Estimates for ideal, clean interfaces

ML-r²SCAN+rVV10 predicts that Pnma hafnium monosilicide (001) on top of I4<sub>1</sub>/amd titanium dioxide (101) (remark: this method failed a lab check: work of separation) has a work of separation of 1.32 J/m².
ML-r²SCAN+rVV10 gives Pm-3m niobium monoxide (100) on top of P-31m cadmium metaarsenate (10-10) (remark: this method failed a lab check: work of separation) a work of separation of 4.67 J/m².
ML-r²SCAN+rVV10 gives P4<sub>2</sub>/mnm dititanium nitride (111) on top of Fm-3m Co<sub>2</sub>MnSi(110) a work of separation of 3.93 J/m².
ML-r²SCAN+rVV10 predicts that P2<sub>1</sub>/c barium orthotitanate (001) on top of I4/mmm Cs<sub>2</sub>HgO<sub>2</sub>(110) has a work of separation of 0.64 J/m².